# Neural-network predictions for known or invented materials (not first-principles results)

At the ML-r²SCAN+rVV10 level, an Al(100)/Ti5Si3(10-10) junction (remark: this method failed a lab check) shows a work of separation W_sep of 3.51 J m-2.

At the ML-DFT-r2SCAN level, CaY2O4 in Cmcm (remark: without LO-TO splitting) shows a top zone-centre optical mode of 611 cm^-1.

At the ML-RPBE level, the (151) surface of Ag2Mg2AsO6 in C2/m shows a RPBE ΔE_ads(*Cl) of 0.16 eV.

According to ML-DFT-HSE06, a chlorine substitutional on selenium (ClSe) in CuInSe2 in I-42d (remark: further charges may be stable) has a transition level ε(+/0) measured from the VBM of 0.78 eV.